These calculated values have been blurred a little, so none is exact.

[approximate r²SCAN with HSE06 band edges] The Schottky barrier height for electrons for Au3Zn on Si(110) (remark: this method failed its lab check) is 0.4 eV.
The value we adopt for the approximate r²SCAN+rVV10 with HSE06 band edges Schottky barrier height for electrons of Im-3m Ta(110) on F-43m SiGe(110) (remark: this method failed a lab check: a barrier's change between two metals on one substrate) is about 0.83 eV.
Evaluating the Schottky barrier height for electrons for Nb$_{3}$B$_{4}$ (001) on monoclinic HfZrO$_{4}$ (001) [ferroelectric hafnia (100)] (remark: this method failed a lab check: a barrier's change between two metals on one substrate) with approximate r²SCAN+rVV10 with HSE06 band edges gives 2.16 eV.
For the Schottky barrier height for electrons of a film of NbH$_{2}$ on 4H-SiC (000$\bar{1}$) (remark: this method failed its lab check), approximate r²SCAN with HSE06 band edges yields 1.14 eV.
